Estimates from a network trained on simulations for materials that may not exist (not first-principles results)

Compound & Space group & Case & Theory & Remark & Result \\
\hline
InAs0.6875P0.3125/In0.375Ga0.625As0.0625P0.9375 on GaSb(001) & - & - & ML-HSE06 + spin-orbit coupling & this method failed a lab check & valence band offset ΔE_v (positive if lower in In₀.₃₇₅Ga₀.₆₂₅As₀.₀₆₂₅P₀.₉₃₇₅) -0.11 eV \\
Gd₃Si₅/InAlAs₂(001) interface & - & - & ML-DFT (r2SCAN) & - & interfacial energy -0.04 J m⁻² \\
LaZrSn & P4/nmm & - & ML-DFT (r2SCAN) & - & bulk resistivity at room temperature 65 μΩ cm \\
interface of InAlAs (18.75% In) with GaSb grown on GaAs(001) & - & - & ML-HSE06 + spin-orbit coupling & this method failed a lab check & valence band offset ΔE_v (positive if lower in GaSb) -1.53 eV \\
TiAl-terminated Ti₃AlC(001) with a K(110) overlayer & - & - & ML-r2SCAN+rVV10 & this method failed a lab check & ideal work of separation 0.73 J m⁻² \\
interface of AlGaSb (18.75% Al) with In₀.₁₂₅Ga₀.₈₇₅As₀.₃₁₂₅P₀.₆₈₇₅ grown on InP(001) & - & - & ML-HSE06 + spin-orbit coupling & this method failed a lab check & conduction band offset ΔE_c (positive if lower in Al₀.₁₈₇₅Ga₀.₈₁₂₅Sb) -0.44 eV \\
TiV₂O₆ & P2/c & - & ML-r2SCAN+U & - & effective hole mass 4.7 m0 \\
Ba₆Sr₃CaGe₄N₁₂ & P1 & - & ML-hybrid DFT (HSE06) & - & predicted E_gap 2.66 eV \\
amorphous N65Hf29Te6 oxide & - & - & ML-r2SCAN with HSE06's shift & a learned potential made the glass; this method failed a lab check & predicted Tauc gap 4.29 eV \\
Sr2Sc2Ge2BrF17 & P4/mmm & - & ML-r2SCAN+D4 & - & bulk modulus B 66 GPa \\
Sr0.5Ca0.5ZrO3/KTaO3 on Ca0.5Pb0.5SnO3(001) & - & - & an ML model of a dielectric-dependent hybrid + spin-orbit coupling & this method failed a lab check & valence band offset ΔE_v (positive if lower in KTaO₃) -0.39 eV \\
Ca3GeSb2O9 & P-3m1 & - & ML-DFT (r2SCAN) & - & ΔH_f -2.20 eV per atom \\
Gd₂(CN₂)Cl₂ & C2/m & at 300 K & ML-DFT (r2SCAN) & - & lattice thermal conductivity κ_l in the absence of isotopic disorder 4.9 W m⁻¹ K⁻¹ \\
tetragonal LaOF(100) on cubic InP(100), coincidence cell 2 & - & - & ML-r2SCAN+rVV10 with HSE06 band edges & - & valence band offset ΔE_v (positive if lower in InP) -2.74 eV \\
LaSbSiO₆ & P6₃22 & - & ML-DD-r2SCANH & - & predicted E_gap 7.18 eV \\
Ca3Th3B10O24 & P-1 & - & ML-DFT (r2SCAN) & - & static ε_r 11.2 \\